Machine-learning estimates, not calculations

Within ML-predicted HSE06, the Cl-Cu pair (Cl_C–Cu_i) in 4H-silicon carbide is found to have an E_b ((Cl_C–Cu_i)[0] formed from Cl_C[0] + Cu_i[0], energy cost of separating the pair) of 1.69 eV.
The Be-Hf pair (Be_Si–Hf_i) in hafnon (hafnium silicate) was studied in ML-HSE06, where its E_b ((Be_Si–Hf_i)[1+] formed from Be_Si[2-] + Hf_i[3+], energy cost of separating the pair) equals 3.85 eV.
Within ML-HSE06, Ba on Ga's site next to interstitial H in zinc-blende GaAs (space group F-43m) is found to have an E_b (Fermi energy at mid-gap, energy cost of separating the pair) of 0.93 eV.
The Fe-La pair (Fe_Hf–La_Hf) in monoclinic hafnium oxide was studied in ML-predicted HSE06, where its E_b (Fermi energy at the conduction band edge, energy cost of separating the pair) equals -0.15 eV.
The Be-Sn pair (Be_Al–Sn_Al) in alpha-alumina was studied in ML-HSE06, where its E_b ((Be_Al–Sn_Al)[1+] formed from Be_Al[0] + Sn_Al[1+], energy cost of separating the pair) equals 0.29 eV.
The Cu-Sc pair (Cu_Zr–Sc_Hf) in HfZrO4 (HZO) (space group Pc, monoclinic) (ordered alloy) was studied in estimated HSE06, where its E_b ((Cu_Zr–Sc_Hf)[1+] formed from Cu_Zr[1+] + Sc_Hf[0], energy cost of separating the pair) equals 0.9 eV.
Within ML-estimated HSE06, the F-Re pair (F_As–Re_B) in cubic boron arsenide (space group F-43m, cubic) is found to have an E_b (neutral defects, energy cost of separating the pair) of 2.53 eV.
Within ML-estimated HSE06, the Te-C pair (Te_O–C_i) in tetragonal strontium titanate (space group I4/mcm, tetragonal) is found to have an E_b (neutral defects, energy cost of separating the pair) of 0.35 eV.
Sn on Ga's site next to Zr on Zn's site in InGaZnO4 (space group P2/m) (an ordered alloy) was studied in ML-estimated HSE06, where its E_b (neutral defects, energy cost of separating the pair) equals -0.51 eV.
C on Si's site next to Cd on Si's site in beta-Si3N4 (space group P63/m) was studied in ML-estimated HSE06, where its E_b (neutral defects, energy cost of separating the pair) equals 1.47 eV.
Within surrogate HSE06, the Mg-N pair (Mg_C–N_i) in diamond (carbon) is found to have an E_b (neutral defects, energy cost of separating the pair) of 4.26 eV.
The Ta-Ta pair (Ta_Mo–Ta_Mo) in 2H-molybdenum disulfide was studied in ML-HSE06, where its E_b (Fermi energy at the conduction band edge, energy cost of separating the pair) equals -0.54 eV.
Within ML-estimated HSE06, La on Ga's site next to P on N's site in wurtzite GaN (space group P63mc) is found to have an E_b ((La_Ga–P_N)[0] formed from La_Ga[0] + P_N[0], energy cost of separating the pair) of -0.38 eV.
Within ML-estimated HSE06, the Cu-Hf pair (Cu_Si–Hf_Si) in low quartz (silica) is found to have an E_b (neutral defects, energy cost of separating the pair) of 0.79 eV.
The La-vacancy pair (La_Zr–Vac_Zr) in monoclinic zirconia (space group P21/c, monoclinic) was studied in ML-estimated HSE06, where its E_b ((La_Zr–Vac_Zr)[0] formed from La_Zr[0] + Vac_Zr[0], energy cost of separating the pair) equals 1.32 eV.
The La-Na pair (La_Sn–Na_Sn) in romarchite (tin monoxide) was studied in ML-estimated HSE06, where its E_b (Fermi energy at the conduction band edge, energy cost of separating the pair) equals -0.11 eV.
Ga on N's site next to Te on N's site in wurtzite AlN (space group P63mc) was studied in ML-predicted HSE06, where its E_b ((Ga_N–Te_N)[1+] formed from Ga_N[0] + Te_N[1+], energy cost of separating the pair) equals 0.77 eV.
Within estimated HSE06, the Mn-N pair (Mn_Si–N_i) in diamond cubic silicon is found to have an E_b (neutral defects, energy cost of separating the pair) of 1.48 eV.
The Ag-Mo pair (Ag_Zn–Mo_Zn) in wurtzite zinc oxide was studied in ML-predicted HSE06, where its E_b (Fermi energy at the valence band edge, energy cost of separating the pair) equals 0.02 eV.
Within estimated HSE06, the B-Pd pair (B_Ge–Pd_Ge) in zinc-blende SiGe (ordered alloy) is found to have an E_b ((B_Ge–Pd_Ge)[1-] formed from B_Ge[1-] + Pd_Ge[0], energy cost of separating the pair) of 0.09 eV.
Within estimated HSE06, Hf on In's site next to Li on In's site in zinc-blende InP (space group F-43m) is found to have an E_b (Fermi energy at mid-gap, energy cost of separating the pair) of 0.65 eV.
The Sn-F pair (Sn_Ge–F_i) in alpha-quartz germanium dioxide (space group P3121, trigonal) was studied in ML-estimated HSE06, where its E_b ((Sn_Ge–F_i)[1+] formed from Sn_Ge[0] + F_i[1+], energy cost of separating the pair) equals 0.16 eV.
Within ML-estimated HSE06, P on Ge's site next to S on Ge's site in diamond-cubic Ge (space group Fd-3m) is found to have an E_b (Fermi energy at the valence band edge, energy cost of separating the pair) of 0.17 eV.
In on Ca's site next to Se on F's site in CaF2 (space group Fm-3m) was studied in ML-estimated HSE06, where its E_b (neutral defects, energy cost of separating the pair) equals 5.06 eV.
The I-La pair (I_O–La_Mg) in MgO (magnesium oxide) (space group Fm-3m, cubic) was studied in ML-HSE06, where its E_b (neutral defects, energy cost of separating the pair) equals 1.5 eV.
Within surrogate HSE06, the Al-Cr pair (Al_Ga–Cr_i) in monoclinic gallium oxide is found to have an E_b ((Al_Ga–Cr_i)[2+] formed from Al_Ga[0] + Cr_i[2+], energy cost of separating the pair) of 0 eV.
The Re-Be pair (Re_Zn–Be_i) in zinc-blende ZnS (space group F-43m, cubic) was studied in ML-estimated HSE06, where its E_b ((Re_Zn–Be_i)[1+] formed from Re_Zn[1+] + Be_i[0], energy cost of separating the pair) equals 1.2 eV.
Within ML-HSE06, the Nb-H pair (Nb_Si–H_i) in sinoite (disilicon dinitride oxide) is found to have an E_b ((Nb_Si–H_i)[0] formed from Nb_Si[1-] + H_i[1+], energy cost of separating the pair) of 2.17 eV.